These calculated values have been blurred a little, so none is exact

| crystal | symmetry | case | theory | remark | result |
|---|---|---|---|---|---|
| molybdenite (moly disulfide) | P63/mmc | F–O defect pair (F_S–O_S) | approximate DFT-HSE06 | - | E_bind for F_S^0 + O_S^0 -> (F_S–O_S)^0 (positive if bound) 0 eV |
| ordered Hf0.5Zr0.5O2 | Pc | Al–W defect pair (Al_Hf–W_Hf), compositionally ordered alloy | approximate DFT-HSE06 | - | E_bind for Al_Hf^- + W_Hf^- -> (Al_Hf–W_Hf)^2- (positive if bound) -0.15 eV |
| bixbyite diindium trioxide | - | Mo–F defect pair (Mo_In–F_i) | approximate DFT-HSE06 | Mo_In–F_i(+2) is lower with its parts further apart; F_i can rearrange into a lower defect | E_bind for Mo_In^3+ + F_i^- -> (Mo_In–F_i)^2+ (positive if bound) 1.2 eV |
| α-Al2O3 | R-3c | Cl on O's site next to a vacancy of O | approximate DFT-HSE06 | - | E_bind for Cl_O^+ + V_O^+ -> (Cl_O–V_O)^2+ (positive if bound) -0.52 eV |
| beta-trisilicon tetranitride | - | B–C defect pair (B_Si–C_N) | approximate DFT-HSE06 | - | E_bind for B_Si^- + C_N^- -> (B_Si–C_N)^2- (positive if bound) -0.52 eV |
| zinc-blende Si0.5Ge0.5 | F-43m | B–B defect pair (B_Si–B_Si), compositionally ordered alloy | approximate DFT-HSE06 | B_Si–B_Si(-2) can rearrange into a lower defect; B_Si(-1) can rearrange into a lower defect | E_bind for B_Si^- + B_Si^- -> (B_Si–B_Si)^2- (positive if bound) -0.74 eV |
| monoclinic hafnium(IV) oxide | - | Ba–Sn defect pair (Ba_Hf–Sn_Hf) | approximate DFT-HSE06 | - | E_bind for EF at midgap (positive if bound) 0.46 eV |
| hexagonal lanthanum sesquioxide | P-3m1 | Hf–Sr defect pair (Hf_La–Sr_La) | approximate DFT-HSE06 | - | E_bind for Hf_La^+ + Sr_La^0 -> (Hf_La–Sr_La)^+ (positive if bound) 0.55 eV |
| 4H-SiC | P63mc | Be on Si's site next to Sc on Si's site | approximate DFT-HSE06 | Be_Si–Sc_Si can rearrange into a lower defect | E_bind for neutral defects (positive if bound) 0.76 eV |
| zinc monoxide (ZnO) | - | oxygen divacancy (V_O–V_O) | approximate DFT-HSE06 | - | E_bind for V_O^0 + V_O^2+ -> (V_O–V_O)^2+ (positive if bound) 0.32 eV |
| alpha-quartz germanium(IV) oxide | P3121 | Al–N defect pair (Al_Ge–N_O) | approximate DFT-HSE06 | - | E_bind for neutral defects (positive if bound) 0.91 eV |
| cubic diamond (carbon) | - | S–Sn defect pair (S_C–Sn_C) | approximate DFT-HSE06 | S_C–Sn_C(-1) has rearranged away from the named sites; the host may rearrange around S_C–Sn_C(-1); S_C–Sn_C(-1) may not be converged | E_bind for S_C^- + Sn_C^0 -> (S_C–Sn_C)^- (positive if bound) 1.89 eV |
| α-quartz silicon(IV) oxide | P3221 | Al–Hf defect pair (Al_Si–Hf_Si) | approximate DFT-HSE06 | the host may rearrange around Al_Si–Hf_Si(+1) | E_bind for Al_Si^+ + Hf_Si^0 -> (Al_Si–Hf_Si)^+ (positive if bound) -0.35 eV |
| rhombohedral LaAlO3 | R-3c | Ca on La's site next to N on O's site | approximate DFT-HSE06 | - | E_bind for Ca_La^- + N_O^0 -> (Ca_La–N_O)^- (positive if bound) -0.16 eV |
| zinc-blende GaAs | F-43m | Ga on As's site next to Mg on Ga's site | approximate DFT-HSE06 | - | E_bind for EF at the CBM (positive if bound) -0.74 eV |
| indium monophosphide (InP) | - | Cd–P defect pair (Cd_In–P_In) | approximate DFT-HSE06 | - | E_bind for EF at midgap (positive if bound) 0.73 eV |
| wurtzite beryllium monoxide | - | Li–vacancy defect pair (Li_Be–V_Be) | approximate DFT-HSE06 | Li_Be–v_Be(+1) can rearrange into a lower defect; Li_Be–v_Be can rearrange into a lower defect | E_bind for Li_Be^0 + V_Be^+ -> (Li_Be–V_Be)^+ (positive if bound) 0.09 eV |
| diamond cubic Si | Fd-3m | C on Si's site next to S on Si's site | approximate DFT-HSE06 | - | E_bind for C_Si^0 + S_Si^+ -> (C_Si–S_Si)^+ (positive if bound) 0.88 eV |
| gallium mononitride (GaN) | - | F–Li defect pair (F_N–Li_Ga) | approximate DFT-HSE06 | - | E_bind for F_N^2+ + Li_Ga^2- -> (F_N–Li_Ga)^0 (positive if bound) 2.86 eV |
| gallium monophosphide (GaP) | - | S–Zn defect pair (S_P–Zn_Ga) | approximate DFT-HSE06 | - | E_bind for neutral defects (positive if bound) 3 eV |
| indium gallium zinc oxide (InGaZnO4) | P2/m | Mg–O defect pair (Mg_Zn–O_i), compositionally ordered alloy | approximate DFT-HSE06 | - | E_bind for EF at midgap (positive if bound) -0.02 eV |
| monoclinic ZrO2 | P21/c | Hf on Zr's site next to a vacancy of Zr | approximate DFT-HSE06 | the host may rearrange around Hf_Zr–v_Zr(0); Hf_Zr–v_Zr can rearrange into a lower defect; the host may rearrange around v_Zr(0); v_Zr can rearrange into a lower defect | E_bind for neutral defects (positive if bound) -0.19 eV |
| germanium (Ge) | - | Bi–F defect pair (Bi_Ge–F_i) | approximate DFT-HSE06 | - | E_bind for Bi_Ge^+ + F_i^- -> (Bi_Ge–F_i)^0 (positive if bound) 0.6 eV |
| magnesium monoxide (MgO) | - | magnesium–oxygen divacancy (V_Mg–V_O) | approximate DFT-HSE06 | - | E_bind for V_Mg^2- + V_O^0 -> (V_Mg–V_O)^2- (positive if bound) 0.05 eV |
| rutile SnO2 | P42/mnm | N on O's site next to a vacancy of O | approximate DFT-HSE06 | - | E_bind for N_O^0 + V_O^2+ -> (N_O–V_O)^2+ (positive if bound) 0.26 eV |
| cadmium(II) telluride (CdTe) | - | Cl–vacancy defect pair (Cl_Te–V_Te) | approximate DFT-HSE06 | the host may rearrange around Cl_Te–v_Te(+1) | E_bind for Cl_Te^+ + V_Te^0 -> (Cl_Te–V_Te)^+ (positive if bound) 0.25 eV |
| disilicon dinitride oxide (Si2N2O) | Cmc21 | Al–vacancy defect pair (Al_Si–V_O) | approximate DFT-HSE06 | - | E_bind for Al_Si^- + V_O^0 -> (Al_Si–V_O)^- (positive if bound) 0.37 eV |
| CaF2 | Fm-3m | La on Ca's site next to O on F's site | approximate DFT-HSE06 | - | E_bind for La_Ca^+ + O_F^0 -> (La_Ca–O_F)^+ (positive if bound) 0.55 eV |
| red copper oxide (Cu2O) | Pn-3m | N–vacancy defect pair (N_O–V_O) | approximate DFT-HSE06 | - | E_bind for neutral defects (positive if bound) -0.41 eV |
| monoclinic gallium sesquioxide | - | Ge–N defect pair (Ge_Ga–N_O) | approximate DFT-HSE06 | the host may rearrange around Ge_Ga–N_O(+3) | E_bind for Ge_Ga^+ + N_O^2+ -> (Ge_Ga–N_O)^3+ (positive if bound) -0.9 eV |
| tungstenite (tungsten(IV) sulfide) | P63/mmc | Mo–O defect pair (Mo_W–O_S) | approximate DFT-HSE06 | - | E_bind for EF at midgap (positive if bound) -0.4 eV |
| c-boron monoarsenide | - | Si–vacancy defect pair (Si_As–V_As) | approximate DFT-HSE06 | Si_As–v_As(0) can rearrange into a lower defect; v_As(0) can rearrange into a lower defect | E_bind for neutral defects (positive if bound) 1.23 eV |